Estimated by a model fitted to DFT

When UO3 (100) deposited on c-BN (100) is calculated with ML-r²SCAN+rVV10, the work of separation is 1.77 J/m².
When TaN (10-10) (P-62m) deposited on Ti3Al (0001) is calculated with ML-r²SCAN+rVV10, the work of separation is 6.19 J/m².
We ran ML-r²SCAN+rVV10 on Fm-3m Co2MnGa(100) on P4/mmm MnGa(001) and found that its work of separation is 5.13 J/m².
We ran ML-r²SCAN+rVV10 on VIr3 (100) deposited on Ba3In2O6 (001) (remark: this method failed a lab check: work of separation) and found that its work of separation is 1.82 J/m².
When V2MoO8 (010) deposited on Ag2BaSnSe4 (010) is calculated with ML-r²SCAN+rVV10, the work of separation is 0.49 J/m².
When δ-NbN (100) deposited on YNiSb (100) is calculated with ML-r²SCAN+rVV10 (remark: this method failed a lab check: work of separation), the work of separation is 1.88 J/m².
We ran ML-r²SCAN+rVV10 on Co2Si (100) deposited on LiZnN (110) (remark: this method failed a lab check: work of separation) and found that its work of separation is 3.02 J/m².
We ran ML-r²SCAN+rVV10 on I4/mmm La2O2Te(103) on R-3m KYS2(10-14) and found that its work of separation is 1.12 J/m².
We ran ML-r²SCAN+rVV10 on tetragonal BaTiO3 (100) deposited on ErAuSn (110) and found that its work of separation is 2.01 J/m².
When Pb2O3 (10-1) deposited on AlO2H (100) is calculated with ML-r²SCAN+rVV10, the work of separation is 0.78 J/m².
When Fm-3m PtSn2(111) on I4/mmm Th2N2Te(103) is calculated with ML-r²SCAN+rVV10 (remark: this method failed a lab check: work of separation), the work of separation is 0.88 J/m².
When Pb(001) on OsO2(101) (rutile structure) is calculated with ML-r²SCAN+rVV10 (remark: this method has passed no lab check, and failed one on pairs that react), the work of separation is 1.05 J/m².
When NaCl (100) deposited on hexagonal MoS2 (0001) is calculated with ML-r²SCAN+rVV10, the work of separation is 0.26 J/m².
When Ta2Si (112) deposited on PbSe (111) is calculated with ML-r²SCAN+rVV10 (remark: this method failed a lab check: work of separation), the work of separation is 2.03 J/m².
We ran ML-r²SCAN+rVV10 on TaSi2 (10-11) deposited on Cr2O3 (01-12) (remark: this method failed a lab check: work of separation) and found that its work of separation is 2.15 J/m².
When the RuAl (110)–delafossite-type PtCoO2 (11−20) interface is calculated with ML-r²SCAN+rVV10 (remark: this method has passed no lab check, and failed one on pairs that react), the work of separation is 3.01 J/m².
We ran ML-r²SCAN+rVV10 on Ra (110) deposited on CoSi2 (111) and found that its work of separation is 1.75 J/m².
We ran ML-r²SCAN+rVV10 on GaAs (111)B deposited on Sr2NI (0001) and found that its work of separation is 0.19 J/m².
When Ru (10-11) deposited on IrGe4 (10-10) is calculated with ML-r²SCAN+rVV10, the work of separation is 3.35 J/m².
We ran ML-r²SCAN+rVV10 on Fd-3m PrPt2(100) on Pnma GeSe(001) (remark: this method failed a lab check: work of separation) and found that its work of separation is 1.95 J/m².
When Nb5Si3 (110) deposited on RbAu (110) is calculated with ML-r²SCAN+rVV10 (remark: this method failed a lab check: work of separation), the work of separation is 1.51 J/m².
When Pm-3m SrMg(100) on I4/mcm KN3(001) is calculated with ML-r²SCAN+rVV10 (remark: this method failed a lab check: work of separation), the work of separation is 0.63 J/m².
We ran ML-r²SCAN+rVV10 on MgSiAs2 (001) deposited on Ba2ZrO4 (001) and found that its work of separation is 1.03 J/m².
When Ti6O (10-10) deposited on CaCrO4 (110) is calculated with ML-r²SCAN+rVV10 (remark: this method failed a lab check: work of separation), the work of separation is 3.26 J/m².